{"compound": "KSb2", "space_group": "Fd-3m, No. 227", "method": "ML-r2SCAN+rVV10", "ω_p [eV]": 6.52}
{"compound": "Li2InBS4", "space_group": "I-4", "method": "ML-r²SCAN", "effective mass of a hole (m*_h) [m_e]": 1.12}